A fitted model's guesses

ML-r2SCAN with HSE06 band edges run on Er5Si3 deposited on diamond(111) (remark: this method failed a lab check; 4f levels left out) finished: Schottky barrier height for electrons = 4.08 eV
ML-r²SCAN run on Fr2Te3(100) surface (Pnma) finished: ionization potential (IP) = 4.00 eV